ML-r2SCAN+rVV10 shifted to the HSE06 gap gives NbO4Sb (space group Cm) an optical absorption edge at 10 μm⁻¹ (direct transitions only) of 4.44 eV.